Rough figures, taken from calculations and perturbed at random

At the approximate HSE06 hybrid DFT level, Cu_i migration in polar orthorhombic HfO2 (+2 charge state, unpaired electrons: 1) shows a migration energy (Em) parallel to [0 0 1] of 2.11 eV.